Estimates for ideal, clean interfaces

| crystal | method | work of separation [J/m²] |
|---|---|---|
| orthorhombic LaRh(010)/tetragonal Ni2B(101) junction | ML-r²SCAN+rVV10 | 3.06 |